Approximate values: calculated results with some random noise added.

Approximate HSE06 hybrid DFT migration barrier in the (0 0 1) plane for N_i migration in ordered In0.5Ga0.5As (P-4m2, ordered zinc-blende, q=0, unpaired electrons: 1) (remark: In r2SCAN, at the highest saddle, a mostly filled level lies 0.45 eV above the host's conduction edge, so with that method's gap the defect may not hold this charge there): 0.37 eV.
Q: What is the approximate r2SCAN meta-GGA Em along [0 0 1] for vacancy-assisted diffusion of substitutional Ga on Sn sites in tin(IV) oxide (P42/mnm, rutile, q=-5) (remark: r2SCAN's barrier changed by -0.32 eV from the smaller supercell to the larger, so it may not be converged in the cell's size; The guest and the vacancy have formal charges of one sign, so they may repel, and be kept together only by the definition)? A: 2.1 eV.
If approximate r2SCAN meta-GGA is used for vacancy-assisted diffusion of substitutional F on O sites in hafnium(IV) oxide (P21/c, monoclinic, q=+3) (remark: The guest and the vacancy have formal charges of one sign, so they may repel, and be kept together only by the definition), the resulting migration barrier in the (1 0 0) plane is about 1.31 eV.
For vacancy-assisted diffusion of substitutional Mn on Rh sites in elemental rhodium (Fm-3m, fcc), the three-dimensional migration energy at the approximate r2SCAN meta-GGA level of theory is about 1.6 eV.
For K_i migration in aluminum(III) oxide (C2/m, θ-phase, q=+1), we find the approximate HSE06 hybrid DFT Em along [0 1 0] to be about 0.30 eV.
Checked the approximate r2SCAN meta-GGA Em along [1 0 0] for Ga_i migration in ordered Hf0.5Zr0.5O2 (Pc, ordered ferroelectric, q=+1) and got 1.7 eV.
Based on approximate HSE06 hybrid DFT, the three-dimensional migration energy for W_i migration in carbon (Fd-3m, diamond-cubic, q=0) is estimated at about 4.0 eV.
